Estimates, from a fitted model

# ML-estimated bulk modulus K [gigapascals]; ML-estimated enthalpy of formation [eV/atom]; ML-estimated thermal conductivity [W/(cm K)]; ML-estimated characteristic Debye temperature [kelvin]
BeTaMoI: 76 -0.30 0.106 245
Ba₃MoNb₀.₃V₀.₇O₈.₅: 60 -2.9 0.0125 309
Hf13Ga3N11: 230 -1.6 0.132 407
LaO₄: 90 -2.0 0.0263 344
Ta3FeO9: 200 -2.8 0.0329 459
Mn₂Os₂O₇: 170 -1.5 0.055 442
ZrFeSb: 120 -0.59 0.092 328
TaMoFe: 250 -0.12 0.133 366
Sm₀.₁₅Tb₀.₈₅: 39 -0.04 0.071 162
Fe3P2 (P4/mbm): 160 -0.47 0.0494 508
magnesium nitrate: 28 -1.0 0.0321 355
Sr4Ni2WSe4S12: 39 -1.0 0.0101 240
Ta₁.₉H₀.₉₄Br₀.₁: 200 -0.17 0.213 307
LaNa₃AlAs₂Sb: 39 -0.78 0.0134 256
InAgCr₄O₈: 190 -2.1 0.0499 457
CoMnFeB: 220 -0.24 0.104 529